According to ML-r2SCAN+rVV10, Y2O3-P2O5 glass (49 mol% P2O5, balance Y2O3) (remark: a learned potential made the glass) has an elastic modulus (E) of 78 GPa.

According to ML-DFT (r2SCAN), a Pr2AuZn3(0 1 0) slab in Fmmm has a WF of 3.46 eV.

According to ML-r2SCAN+U, SrCu3Pb4O12 in Im-3 has a plasma energy ħω_p of 1.17 eV.

According to ML-r2SCAN+rVV10, the single-layer WSe2/NbN (100) interface has an unrelaxed work of adhesion of 0.89 J m⁻².

At the ML-DFT (r2SCAN) level, LiNb2Ge2TeO12 in P-1 shows a high-frequency dielectric constant ε∞ (r2SCAN) of 4.97.

At the ML-r2SCAN+rVV10 level, BL ZnAs2O4 (remark: this method failed a lab check) shows a reversible work of separation per unit interface area of 0.353 J m⁻².

According to ML-DFT (r2SCAN), Ca4Sc6Si2Te10W in P-6m2 has a plasma energy ħω_p of 1.37 eV.

At the ML model of a learned potential level, SiO2-SrO-TiO2 glass (19 mol% SrO and 10 mol% TiO2, balance SiO2) shows a ρ of 2.76 g/cc.

At the ML-DFT (r2SCAN) level, the InBi/6H-SiC (000-1) metal-semiconductor junction shows an areal energy density of the interface of 1.85 J m⁻².

According to ML-r2SCAN+rVV10 with HSE06 band edges, Pt (100) on Sc2Te3 (001) (remark: this method failed a lab check) has an electron injection barrier of 0.25 eV.

According to ML-hybrid DFT (HSE06), Na2MgHfO4 in P2/c has a predicted bandgap of 6.31 eV.

According to ML-r2SCAN with HSE06 band edges, the Zr2Si/3C-SiC (001) metal-semiconductor junction (remark: this method failed a lab check) has an electron injection barrier of 0.46 eV.

According to an ML model of a learned potential, Ga26Sb16Se13Si17Te28 glass has a ρ of 4.86 g/cc.

At the ML-HSE06+SOC level, ZnO/In0.1875Al0.1875Ga0.625N on AlN(0001) (remark: this method failed a lab check) shows an electron barrier from ZnO into In0.1875Al0.1875Ga0.625N of 0.06 eV.

At the ML-r2SCAN+rVV10 level, P63cm YInO3(10-10) on Fm-3m LaSe(100) (remark: this method failed a lab check) shows a work of separation (WoS) of 1.99 J m⁻².

At the ML-DFT (r2SCAN) level, LaGdZn3Cr4Ge3 in Cm shows a plasma energy ħω_p of 1.93 eV.